These calculated values have been blurred a little, so none is exact.

In the approximate dielectric-dependent hybrid + spin-orbit coupling description of the LaGaO3/LaSc0.75Al0.25O3 heterojunction (substrate: LaGaO3(001)) (remark: this method failed a lab check: barrier for electrons), the conduction band lineup (LaAl0.25Sc0.75O3 measured from LaGaO3) is 0.75 eV.
System: a complex of a Mg-for-Hf substitution and the F interstitial in monoclinic HfO2 (P2_1/c) (remark: Mg_Hf–F_i can rearrange into a lower defect; F_i can rearrange into a lower defect); functional: approximate DFT-HSE06; E_bind (positive if bound) for Mg(Hf) (q = -2) + F(i) (q = -1) ⇌ (Mg(Hf)–F(i)) (q = -3): -0.60 eV.
The entry for In on Cd's site next to interstitial H in zinc-blende CdTe (F-43m) records the approximate DFT-HSE06 E_bind (positive if bound) for neutral pair from neutral constituents as 1.59 eV.
According to approximate DFT-HSE06, the trap level Et − Ev (0/3−) for a complex of a Zn-for-Ga substitution and a vacancy on the Ga sublattice in beta-Ga2O3 (remark: Zn_Ga–v_Ga(-3) may not be converged; Zn_Ga–v_Ga can rearrange into a lower defect) equals about 2.0 eV.
When vacancy-assisted diffusion of substitutional Mg on Pt sites in Pt (Fm-3m, fcc) is treated with approximate DFT-r2SCAN, the energy of the highest saddle point for an impurity jump is 0.36 eV.
Question: For vacancy-assisted diffusion of substitutional Co on Ag sites in Ag (Fm-3m, fcc), what is the solute–vacancy pair binding energy (negative = repulsive) in approximate DFT-r2SCAN? Answer: -0.05 eV.
Approximate DFT-HSE06 predicts the trap level Et − Ev (4−/6−) for a complex of a P-for-Si substitution and a P-for-Si substitution in hafnon (HfSiO4) (remark: some electrons of P_Si–P_Si(-4) may be the host's own; P_Si–P_Si(-4) may not be converged; some electrons of P_Si–P_Si(-6) may be the host's own; P_Si–P_Si(-6) may not be converged; the host may rearrange around P_Si–P_Si(-6)) to be 6.85 eV.
Turning to Cu diffusing interstitially in BN (F-43m, zinc-blende, q = +1), the approximate DFT-r2SCAN migration barrier in all three dimensions amounts to about 0.61 eV.
For Sb diffusing interstitially in SrTiO3 (I4/mcm, tetragonal, q = +5), the approximate DFT-HSE06 migration barrier in all three dimensions is 3.46 eV.
For a complex of an Y-for-Hf substitution and the H interstitial in hafnon (HfSiO4), approximate DFT-HSE06 gives the trap level Et − Ev (0/2−) as about 5.3 eV.
We report the approximate DFT-r2SCAN migration energy along [0 1 0] for Cu diffusing interstitially in Ga2O3 (C2/m, β-phase, q = +1) as about 0.6 eV.
